Ti3ZrRb2O9(10-10) surface (P63/m)
functional: ML-r²SCAN
ionization potential (IP): 6.2 eV